Estimated by a model fitted to DFT

Formula & Case & Theory & Remark & Transition level below conduction band (-2/-4) [eV] \\
\hline
ferroelectric orthorhombic HfO2 & vacancy of Hf next to interstitial O & ML-estimated HSE06 & shallow levels aren't counted & 3.77 \\